# ML estimates for real and hypothetical materials (not simulated directly)

Compound, Symmetry, Functional, Sunlight absorbed by an opaque piece [%]
SrGdGa4, I-42d, ML-r2SCAN, 50.3
SrZr3CS5, Amm2, ML-r2SCAN, 67.4
Sc3Mg2Co, P4/mmm, ML-r2SCAN, 42.1
SrZr3AlZn5Cu4, Imm2, ML-r2SCAN, 40.3
Ta6NbMo2, C2/m, ML-r2SCAN, 35.0
Y2Ni5Pt5, Pmmm, ML-r2SCAN, 34.2
Sr2AgSn3, P-3m1, ML-r2SCAN, 48.4
BaPd2La2, Pnma, ML-r2SCAN, 44.7